ML estimates for possibly hypothetical materials.

LaGaN₂ [P2₁/c] was studied in ML-hybrid DFT (HSE06) (remark: without LO-TO splitting), where its highest zone-center phonon equals 706 cm-1.
Within ML-r²SCAN+rVV10, SrYAgSeS2 [Cmcm] (remark: without LO-TO splitting) is found to have a highest zone-center phonon of 270 cm-1.
Na9InCu2F12 [R-3] was studied in ML-DFT (r2SCAN) (remark: without LO-TO splitting), where its highest zone-center phonon equals 414 cm-1.
Sr₂ScAlTe₅ [Cmc2₁] was studied in ML-r²SCAN+rVV10 (remark: without LO-TO splitting), where its highest zone-center phonon equals 371 cm-1.
CaZnSeS [P1̄] was studied in ML-r²SCAN+rVV10 (remark: without LO-TO splitting), where its highest zone-center phonon equals 323 cm-1.
Within ML-r²SCAN+rVV10, MgAg₂SiSe₂S₂ [C2] (remark: without LO-TO splitting) is found to have a highest zone-center phonon of 490 cm-1.
LaMgI5 [Cmcm] was studied in ML-r²SCAN+rVV10 (remark: without LO-TO splitting), where its highest zone-center phonon equals 233 cm-1.
Within ML-r²SCAN+rVV10, PmPSe₃S [P1] (remark: without LO-TO splitting) is found to have a highest zone-center phonon of 521 cm-1.
Within ML-r²SCAN+U, Y₂AlTeO₆ [P2₁/c] (remark: without LO-TO splitting) is found to have a highest zone-center phonon of 676 cm-1.
Within ML-r²SCANh, Sr₂LaScO₅ [P2₁] (remark: without LO-TO splitting) is found to have a highest zone-center phonon of 657 cm-1.
LuFe(CAs)6·4H2O [Cmcm] was studied in ML-r²SCAN+rVV10 (remark: without LO-TO splitting), where its highest zone-center phonon equals 3390 cm-1.
TaSbF10 [P-1] was studied in ML-PBEsol+U (remark: without LO-TO splitting), where its highest zone-center phonon equals 757 cm-1.
BaIn₂Ni₃S₃O₄ [P2₁/c] was studied in ML-DFT (r2SCAN) (remark: without LO-TO splitting), where its highest zone-center phonon equals 642 cm-1.
Within ML-DFT (r2SCAN), cubic AlSb (remark: without LO-TO splitting) is found to have a highest zone-center phonon of 314 cm-1.
Ti₃W [Immm] was studied in ML-DFT (r2SCAN) (remark: without LO-TO splitting), where its highest zone-center phonon equals 260 cm-1.
ordered Hg₀.₂₅Zn₀.₇₅Te [I4̄2m] was studied in ML-r²SCANh (remark: without LO-TO splitting), where its highest zone-center phonon equals 185 cm-1.
Within ML-HSEsol, Mg₄SbF₅ [Immm] (remark: without LO-TO splitting) is found to have a highest zone-center phonon of 485 cm-1.
Within ML-r²SCANh, BeZnSi2As4 [I-4] (remark: without LO-TO splitting) is found to have a highest zone-center phonon of 503 cm-1.
LiFeCr4O8 [F-43m] was studied in ML-PBEsol+U (remark: without LO-TO splitting), where its highest zone-center phonon equals 683 cm-1.
C₇H₅BrO₂ [P2₁/c] was studied in ML-DFT (r2SCAN) (remark: without LO-TO splitting), where its highest zone-center phonon equals 3158 cm-1.
Within ML-r²SCAN+rVV10, Ba2LaVSe5 [Cmc21] (remark: without LO-TO splitting) is found to have a highest zone-center phonon of 289 cm-1.
Within ML-DFT (r2SCAN), Ti3Ni4Si4 [Immm] (remark: without LO-TO splitting) is found to have a highest zone-center phonon of 462 cm-1.
Within ML-r²SCAN+U, CdMnP2O7 [C2] (remark: without LO-TO splitting) is found to have a highest zone-center phonon of 1138 cm-1.
Within ML-DFT (r2SCAN), Gd₂AlBiB₈O₁₈ [P6₃/m] (remark: without LO-TO splitting) is found to have a highest zone-center phonon of 1528 cm-1.